Neural-network predictions for real and hypothetical materials (not first-principles results):

formula & method & remark & Φ_Bn [eV] \\
\hline
titanium monoantimonide/4H-SiC(000-1) & ML-r2SCAN with HSE06 band edges & this method failed a lab check & 1.13 \\
ScRe2/indium arsenide (001) & ML-r2SCAN with HSE06 band edges & this method failed a lab check & -0.51 \\
LaIr5/O-terminated diamond(111) & ML-r2SCAN with HSE06 band edges & this method failed a lab check & 4.05 \\
YZn3/germanium(111) & ML-r2SCAN with HSE06 band edges & this method failed a lab check & 0.35 \\
V3Rh/AlGaAs2(110) & ML-r2SCAN with HSE06 band edges & this method failed a lab check & 0.81 \\
Mo3S4/β-Ga2O3(100) & ML-r2SCAN with HSE06 band edges & this method failed a lab check & 0.96 \\
rhenium/6H-SiC(000-1) & ML-r2SCAN with HSE06 band edges & this method failed a lab check & 1.01 \\
VPt/silicon(001), with Er segregation & ML-r2SCAN with HSE06 band edges & this method failed a lab check; 4f levels left out & 0.50 \\
ScCo on CdS(0001) & ML-r2SCAN with HSE06 band edges & this method failed a lab check & -0.33 \\
ytterbium/AlGaN2(000-1) & ML-r2SCAN with HSE06 band edges & this method failed a lab check & 1.73 \\
ZrCr2/AlGaSb2(110) & ML-r2SCAN with HSE06 band edges & this method failed a lab check & 0.35 \\
NbSn2/3C-SiC(001) & ML-r2SCAN with HSE06 band edges & this method failed a lab check & 0.42 \\
CoGa3 on H-terminated diamond(110) & ML-r2SCAN with HSE06 band edges & this method failed a lab check & 4.91 \\
Zr2Ag on Ge(110) & ML-r2SCAN with HSE06 band edges & this method failed a lab check & 0.57 \\
ZrAg/indium arsenide (001) & ML-r2SCAN with HSE06 band edges & this method failed a lab check & -0.52 \\
BePd on Ge(001) & ML-r2SCAN with HSE06 band edges & this method failed a lab check & 0.61 \\